Values estimated by a neural network for known or invented materials (not simulated directly):

Compound, Symmetry, System, Functional, Surface energy [J/m²]
Ca2PtInGaZn3, No. 156, (10-10) facet, ML-r2SCAN+rVV10, 1.12
LiSi2N3, Cmc21, (010) surface, ML-r2SCAN, 2.05
Ba5Pt2Zn5, C2/m, (001) surface, ML-r2SCAN, 0.42
SrNi6O7, P-3m1, (01-13) surface, ML-r2SCAN+U, 1.00